Properties predicted by machine learning for known or invented materials (not simulated directly).

We ran ML-r²SCAN+rVV10 with HSE06 band edges on a film of Li(110) on ZrO₂(1̄11) (baddeleyite structure) and found that its Ec − EF at the interface is 0.64 eV.
We ran ML-r²SCAN+rVV10 with HSE06 band edges on Sb(0001) on Hf-ended SrHfO3(010) (orthorhombic perovskite structure) and found that its Ec − EF at the interface is 3.36 eV.
When a film of Pd(001) on MgCO₃(101̄4) (calcite type) is calculated with ML-r²SCAN+rVV10 with HSE06 band edges, the Ec − EF at the interface is 3.13 eV.
We ran ML-r²SCAN+rVV10 with HSE06 band edges on a film of CuAu(101) on TiO2-terminated BaTiO₃(001) (cubic perovskite type) and found that its Ec − EF at the interface is 0.13 eV.
We ran ML-r²SCAN+rVV10 with HSE06 band edges on Tl(0001) on Al2O3(100) (β-gallia structure) and found that its Ec − EF at the interface is 2.12 eV.
When a film of Al(111) on Sn-terminated SrSnO₃(010) (orthorhombic perovskite type) is calculated with ML-r²SCAN+rVV10 with HSE06 band edges, the Ec − EF at the interface is 0.19 eV.
We ran ML-r²SCAN+rVV10 with HSE06 band edges on a film of NiAl(110) on Sr-terminated SrHfO₃(101) (orthorhombic perovskite type) and found that its Ec − EF at the interface is 1.92 eV.
We ran ML-r²SCAN+rVV10 with HSE06 band edges on a film of Os(0001) on LiYF₄(112) (scheelite type) and found that its Ec − EF at the interface is 4.47 eV.
When a film of RuAl(110) on Y₂SiO₅(001) (X2 oxyorthosilicate type) is calculated with ML-r²SCAN+rVV10 with HSE06 band edges, the Ec − EF at the interface is 3.19 eV.
We ran ML-r²SCAN+rVV10 with HSE06 band edges on a film of Mg(0001) on Zr-terminated CaZrO₃(010) (orthorhombic perovskite type) and found that its Ec − EF at the interface is 1.20 eV.
We ran ML-r²SCAN+rVV10 with HSE06 band edges on a film of Au(001) on SrF₂(110) (fluorite type) and found that its Ec − EF at the interface is 5.01 eV.
When a film of Bi(0001) on Li-terminated LiAlO₂(101) (γ-LiAlO2 type) is calculated with ML-r²SCAN+rVV10 with HSE06 band edges, the Ec − EF at the interface is 3.41 eV.
When a film of TiN(001) on LaAlO₃(101̄4) (rhombohedral perovskite type) is calculated with ML-r²SCAN+rVV10 with HSE06 band edges, the Ec − EF at the interface is 0.77 eV.
We ran ML-r²SCAN+rVV10 with HSE06 band edges on a film of Sc(0001) on MgO(001) (rock salt type) and found that its Ec − EF at the interface is 1.89 eV.
When a film of Sn(100) on InTaO₄(1̄11) (wolframite type) is calculated with ML-r²SCAN+rVV10 with HSE06 band edges, the Ec − EF at the interface is 1.86 eV.
When a film of Tl(0001) on LaOCl(001) (matlockite type) is calculated with ML-r²SCAN+rVV10 with HSE06 band edges, the Ec − EF at the interface is 1.19 eV.